Wherever a method is named below, the value is a machine-learned estimate of what it would give, not a calculation or measurement. Some random noise has been added.

For the YRh5 (relaxed from COD 1523668)/Si(110) heterointerface hosting substitutional Al (remark: an idealized interface), the minimum segregation energy (interface minus semiconductor interior, at the most favourable site) at the ML-predicted r2SCAN level of theory is -1.74 eV.
The ML-predicted r2SCAN functional places the relaxed adhesion energy (work per area to split the interface, minimized over which surface keeps the impurity) for the Sr(111)-on-Al-ended 211 MAX-type V2AlC(0001) interface carrying 0.57 ML of C (remark: not checked against measurements) at about 1.55 J/m².
This section concerns an interface holding 4.5 atoms/nm² of C between Sn(100) and Co-ended CoSi(111) (FeSi structure) (remark: this method has passed no lab check, and failed one on pairs that react), whose impurity-modified work of separation in ML-predicted r2SCAN+rVV10 is 1.5 J/m².
Going by ML-predicted r2SCAN+rVV10, the relaxed work of separation (impurity left on the energetically preferred surface) for the Ag(001)/IrO2(100) (rutile structure) interface after the addition of 4.7e14 atoms/cm² of C (remark: this method has passed no lab check, and failed one on pairs that react) should be about 0.5 J/m².
The ML-predicted HSE06 value of the binding energy (drop in energy from two distant neutral defects to one neutral pair) for the Pt-on-Si substitution paired with Br at a site normally held by N at nearest-neighbour distance in β-Si3N4 is 6.9 eV.
Checked the ML-predicted r2SCAN impurity-modified work of separation for the Ti(0001)/Sr-ended orthorhombic perovskite-type SrHfO3(010) interface after the addition of an amount of B equivalent to 0.61 ML (remark: not checked against measurements) and got 1.5 J/m².
